Estimated by a model fitted to DFT

ML-HSE06 gives a complex of substitutional F on the O sublattice and Se in place of one O atom in monoclinic HfO2 (remark: shallow levels aren't counted) a +1/-1 level, VBM-referenced of 5.29 eV.